Rough figures, taken from calculations and perturbed at random

- monoclinic ZrO2, mobile interstitial Au with charge +3: approximate r2SCAN migration energy (within the (1 0 0) plane) 4.03 eV
- alpha-quartz SiO2 in P3221, extra F atom between lattice sites and Hf on the Si sublattice side by side: approximate HSE06 (remark: Hf_Si–F_i can rearrange into a lower defect; F_i can rearrange into a lower defect) stabilization energy of the pair in Hf_Si(0) + F_i(-1) → Hf_Si–F_i(-1) 1.09 eV
- monoclinic HfO2, Zr substituting for Hf beside a Lu atom occupying a Hf site: approximate HSE06 binding energy of the complex formed via Lu_Hf(-1) + Zr_Hf(0) → Lu_Hf–Zr_Hf(-1) -0.07 eV
- 4H-SiC in P63mc, C vacancy: approximate HSE06 0/-1 level relative to the VBM 2.42 eV
- β-Ga2O3, lithium in place of one gallium atom: approximate HSE06 location of ε(+1/0) above the valence band edge 1.15 eV
- Hf0.5Zr0.5O2 in hafnia's polar orthorhombic form, with Hf and Zr in alternate (001) planes, Y at a site normally held by Hf adjacent to one Ta atom in place of a host Hf atom: approximate HSE06 (remark: some electrons of Ta_Hf–Y_Hf(-4) may be the host's own; some electrons of Ta_Hf–Y_Hf(-5) may be the host's own; Ta_Hf–Y_Hf(-5) may not be converged) CBM-referenced depth of ε(-4/-5) -0.23 eV
- α-Al2O3 in R-3c, interstitial H atom immediately neighbouring the N-on-O substitution: approximate HSE06 binding energy associated with N_O(+1) + H_i(+1) → N_O–H_i(+2) 0.2 eV